Estimates, from a fitted model

# ML-estimated fundamental gap [eV]; ML-estimated bulk modulus [GPa]; ML-estimated formation enthalpy [eV/atom]
Li2SrSiS4 | 4.34 47 -1.6
MgSm2S4 | 2.83 68 -2.1
Ba13Si3Zn2P14 | 1.33 43 -1.1
Y2ZnAsO6 | 4.51 140 -2.8
Cs2LaNb4ClO12 | 3.19 68 -2.9
Sn0.8Hf0.2O2 | 4.15 210 -2.3
rhombohedral HgAl4P4Se (No. 160) | 2.00 78 -0.68
TiS0.06O1.94 | 2.95 190 -3.2